Estimated by a model fitted to DFT

anatase titania (I41/amd, #141), complex of H in an interstitial position and vanadium in an interstitial position; surrogate HSE06; pairing energy for Fermi level in the middle of the gap (isolated defects minus complex) -0.11 eV
bixbyite In2O3, Ag on In's site next to interstitial Mn; surrogate HSE06; binding energy for Ag_In(-1) + Mn_i(+2) → Ag_In–Mn_i(+1) 3.21 eV
bulk 2H-WSe2, complex of tellurium at a selenium site and a vacancy on the selenium site; estimated HSE06; binding energy (positive if they attract) (between neutral defects) 0.14 eV
HfZrO4 (Pc), Ti-on-Hf substitution paired with P on the Hf sublattice at nearest-neighbour distance, an ordered alloy; ML-HSE06; binding energy of the pair in charge state -4 -0.03 eV
zinc-blende GaAs (F-43m), S on As's site next to interstitial F; ML-predicted HSE06; pair binding energy (S_As(+1) + F_i(-1) → S_As–F_i(0)) 0.54 eV
4H-SiC (#186), pair made of interstitial silicon and vanadium at the carbon position; ML-HSE06; complex binding energy ((vanadium_C-Si_i)^+3 formed from vanadium_C^+1 + Si_i^+2, isolated defects minus complex) 0.16 eV
theta-Al2O3, As_O-Zn_Al pair; surrogate HSE06; Fermi-level-dependent binding energy at the valence band's top 2.77 eV
B4 ZnO, nearest-neighbour configuration of substitutional Be on the Zn site and the Ag-on-Zn substitution; ML-estimated HSE06; pair binding energy at total charge +1 0.32 eV
hafnon, HfSiO4, Sr_Hf substitutional defect immediately neighbouring a single Y atom replacing Si; estimated HSE06; defect-pair binding energy for Sr_Hf(0) + Y_Si(0) → Sr_Hf–Y_Si(0) 0.85 eV
argutite (GeO2), Te on the O site beside an Al_Ge substitution; ML-estimated HSE06; binding energy (positive if they attract) (Al_Ge(-1) + Te_O(+4) → Al_Ge–Te_O(+3)) 2.27 eV
cubic diamond (C), Sn replacing a C atom paired with interstitial Cu; ML-HSE06; neutral binding energy 0.05 eV
α-quartz SiO2 (P3221), nearest-neighbor pair of Sn replacing a Si atom and substitutional Ba on the Si sublattice; ML-HSE06; pair binding energy (Ba_Si(-2) + Sn_Si(0) → Ba_Si–Sn_Si(-2)) 0.13 eV
wurtzite GaN (P63mc), Br_N-N_i complex; surrogate HSE06; energy lowering upon pairing, Br_N(+2) + N_i(0) → Br_N–N_i(+2) -0.77 eV
SiGe, ordered as zinc blende (the real alloy is random), C_Si-Cu_i complex; ML-HSE06; binding energy (positive if they attract) (Fermi level at mid-gap) 0.21 eV
β-Si3N4 (P63/m), rhenium at a silicon site beside a P_N substitution; ML-HSE06; binding energy (positive if they attract) (P_N(0) + Re_Si(+1) → P_N–Re_Si(+1)) 0.71 eV
germanium, first-neighbour pair formed by Al at a site normally held by Ge and a single Zn atom replacing Ge; ML-predicted HSE06; energy gain upon Al_Ge(-1) + Zn_Ge(-2) → Al_Ge–Zn_Ge(-3) -0.93 eV
wurtzite AlN, complex of substitutional Ca on the Al sublattice and Mo replacing an Al atom; surrogate HSE06; neutral-state association energy 3.05 eV
wurtzite BeO, F on O's site next to Na on Be's site; surrogate HSE06; binding energy of the pair in charge state -2 0.52 eV
baddeleyite (ZrO2), Ca_Zr substitution paired with I in place of one O atom; ML-estimated HSE06; binding energy of the pair in charge state +1 1.48 eV
hexagonal La2O3, nearest-neighbor pair of C substituting for La and C substituting for La; ML-predicted HSE06; binding energy (positive if they attract) (C_La(-3) + C_La(-3) → C_La–C_La(-6)) 1.44 eV
beta-Ga2O3, nearest-neighbor pair of a Ni_i interstitial and a K atom at an interstitial site; surrogate HSE06; binding energy (Fermi level at the host's own trapped hole's level) -0.64 eV
zinc-blende ZnSe, Si_Zn substitution paired with Zr in place of one Zn atom; estimated HSE06; fixed-charge binding energy (q = 0) 0.44 eV
monoclinic HfO2, Cu-on-Hf substitution next to the K interstitial; estimated HSE06; binding energy with pair and constituents neutral 5.87 eV
tetragonal SrTiO3 (I4/mcm), C-on-Ti substitution with Sr at a site normally held by O as its nearest neighbour; ML-HSE06; binding energy (positive if they attract) (between neutral defects) 2.2 eV